Surrogate-model predictions

| formula | space group | system | functional | remark | result |
|---|---|---|---|---|---|
| alpha-GaN | - | F in an interstitial position neighboring a C-for-N substitution | estimated hybrid DFT (HSE06) | - | binding energy E_b (C_N⁺¹ + F_i⁺¹ → (C_N–F_i)⁺², positive means attraction) 2.68 eV |
| CaF2 | Fm-3m | S on F's site next to interstitial Na | surrogate hybrid DFT (HSE06) | - | binding energy E_b (S_F⁺⁴ + Na_i⁺¹ → (S_F–Na_i)⁺⁵, positive means attraction) -1.12 eV |
| Si-I | - | Pd on a lattice site neighboring Pd on a lattice site | estimated hybrid DFT (HSE06) | - | binding energy E_b (neutral defects, positive means attraction) 1.27 eV |
| 4H-SiC | P6_3mc, #186 | O-for-C substitution neighboring an Ag-for-C substitution | surrogate hybrid DFT (HSE06) | - | binding energy E_b (E_F at the VBM, positive means attraction) -0.2 eV |
| HfO2 | Pca21 | Sc on Hf's site next to interstitial vanadium (V, which isn't a vacancy) | surrogate hybrid DFT (HSE06) | shallow levels aren't counted | (−1/−2) level relative to the valence band maximum 5.09 eV |
| antiferrodistortive SrTiO3 | - | P-for-Ti substitution neighboring a La-for-Ti substitution | surrogate hybrid DFT (HSE06) | - | binding energy E_b (La_Ti⁻¹ + P_Ti⁺¹ → (La_Ti–P_Ti)⁰, positive means attraction) 0.23 eV |
| β-Ga2O3 | - | Sn-for-Ga substitution neighboring a P-for-Ga substitution | ML-predicted hybrid DFT (HSE06) | shallow levels aren't counted | (+3/+1) level relative to the valence band maximum 3.27 eV |
| h-BN | P6_3/mmc, #194 | Y-for-B substitution neighboring a C-for-N substitution | ML-estimated hybrid DFT (HSE06) | shallow levels aren't counted | (+3/+2) level relative to the valence band maximum 0.04 eV |
| ZnTe | F-43m, #216 | K in an interstitial position neighboring an Al-for-Zn substitution | ML-predicted hybrid DFT (HSE06) | shallow levels aren't counted | (+2/0) level relative to the valence band maximum 2.18 eV |
| corundum (Al2O3) | - | O vacancy neighboring a Be-for-Al substitution | ML-hybrid DFT (HSE06) | - | binding energy E_b (Be_Al⁻¹ + V_O⁰ → (Be_Al–V_O)⁻¹, positive means attraction) 0.14 eV |
| bixbyite In2O3 | - | Zn-for-In substitution neighboring a K-for-In substitution | surrogate hybrid DFT (HSE06) | shallow levels aren't counted | (−1/−2) level relative to the valence band maximum 1.55 eV |
| C | Fd-3m | Cu migration by the interstitial mechanism, diamond-cubic, charge +2 | ML-hybrid DFT (HSE06) | - | migration barrier 0.63 eV |
| argutite (GeO2) | - | Si-for-Ge substitution neighboring a Be-for-Ge substitution | estimated hybrid DFT (HSE06) | - | binding energy E_b (neutral defects, positive means attraction) 0.33 eV |
| ZB GaAs | - | Y-for-Ga substitution neighboring a Sr-for-Ga substitution | ML-hybrid DFT (HSE06) | - | binding energy E_b (Sr_Ga⁻¹ + Y_Ga⁰ → (Sr_Ga–Y_Ga)⁻¹, positive means attraction) -0.04 eV |
| alpha-quartz SiO2 | P3_221, #154 | Li in an interstitial position neighboring a Li-for-Si substitution | ML-hybrid DFT (HSE06) | - | binding energy E_b (Li_Si⁻³ + Li_i⁺¹ → (Li_Si–Li_i)⁻², positive means attraction) 3.65 eV |
| HfSiO4 | I4_1/amd, #141 | Y-for-Hf substitution neighboring a P-for-O substitution | ML-predicted hybrid DFT (HSE06) | - | binding energy E_b (P_O⁻¹ + Y_Hf⁻¹ → (P_O–Y_Hf)⁻², positive means attraction) -0.44 eV |
| ordered zincblende InGaAs2 | - | interstitial I (I_i) diffusion, q = +1 | ML-estimated DFT (r2SCAN) | - | migration barrier 0.86 eV |
| cuprite Cu2O | - | Lu-for-Cu substitution neighboring a C-for-Cu substitution | surrogate hybrid DFT (HSE06) | shallow levels aren't counted | (+1/0) level relative to the valence band maximum 1.67 eV |
| rhombohedral LaAlO3 | R-3c, #167 | Na in an interstitial position neighboring a Si-for-La substitution | ML-hybrid DFT (HSE06) | - | binding energy E_b (E_F at midgap, positive means attraction) 0.49 eV |
| rutile SnO2 | - | Ta-for-Sn substitution neighboring a B-for-Sn substitution | ML-hybrid DFT (HSE06) | - | binding energy E_b (neutral defects, positive means attraction) 2.64 eV |
| zincblende ZnS | F-43m, #216 | Zn vacancy neighboring an I-for-S substitution | ML-estimated hybrid DFT (HSE06) | shallow levels aren't counted | (+1/−1) level's depth below the conduction band minimum 2.75 eV |
| zinc-blende AlAs | F-43m | Li on Al's site next to N on As's site | ML-hybrid DFT (HSE06) | - | binding energy E_b (neutral defects, positive means attraction) 0.64 eV |
| β-Si3N4 | - | Si-on-N antisite neighboring an Ag-for-Si substitution | ML-estimated hybrid DFT (HSE06) | - | binding energy E_b (Ag_Si⁻³ + Si_N⁻¹ → (Ag_Si–Si_N)⁻⁴, positive means attraction) -0.2 eV |
| diamond-cubic Ge | - | diffusion of Ge-site P via Ge vacancies, q = -1 | surrogate DFT (r2SCAN) | - | migration barrier 1.55 eV |
| 2H-WS2 | - | F-for-S substitution neighboring a Ba-for-W substitution | ML-hybrid DFT (HSE06) | - | binding energy E_b (E_F at the CBM, positive means attraction) 1.57 eV |
| garnet Y3Al5O12 | - | interstitial Ga (Ga_i) diffusion, q = +3 | ML-hybrid DFT (HSE06) | - | migration barrier 0.9 eV |
| Si2N2O | Cmc21 | F migration by the interstitial mechanism, orthorhombic, charge +1 | ML-predicted DFT (r2SCAN) | - | migration barrier 1.27 eV |
| bcc Nb | - | diffusion of Nb-site F via Nb vacancies | ML-DFT (r2SCAN) | - | migration barrier 1.07 eV |
| WSe2 | P63/mmc | P migration by the interstitial mechanism, bulk 2H, charge -1 | ML-predicted DFT (r2SCAN) | - | migration barrier 1.16 eV |
| wurtzite ZnO | - | Sr-for-Zn substitution neighboring a Na-for-Zn substitution | ML-predicted hybrid DFT (HSE06) | - | binding energy E_b (Na_Zn⁻¹ + Sr_Zn⁰ → (Na_Zn–Sr_Zn)⁻¹, positive means attraction) -0.04 eV |
| ZrO2 | P42/nmc | Ti migration by the interstitial mechanism, tetragonal, charge +3 | estimated DFT (r2SCAN) | - | migration barrier 2.45 eV |
| ZB InP | - | In vacancy neighboring a W-for-In substitution | ML-hybrid DFT (HSE06) | - | binding energy E_b (neutral defects, positive means attraction) 2.8 eV |